crystal & space group & method & result \\
\hline
ZnNiP2S6 & Cc & ML-hybrid DFT (HSE06) & optical permittivity ε_opt 5.8 \\
RbVUO6 & Cc & ML-DFT (r2SCAN) & r2SCAN electronic dielectric constant 3.6 \\
BaSrAg4Ge2S2O6 & Fdd2 & ML-hybrid DFT (HSE06) & optical permittivity ε_opt 4.4 \\
GeSi2O2 & P42/mcm & ML-DFT (r2SCAN) & r2SCAN electronic dielectric constant 6.0 \\